Estimated by a model fitted to DFT

Q: What does ML-HSE give for a rhenium dopant on a hafnium site adjacent to a copper interstitial defect in ferroelectric orthorhombic HfO2?
A: The E_bind (positive means attraction) for neutral defects is 1.53 eV.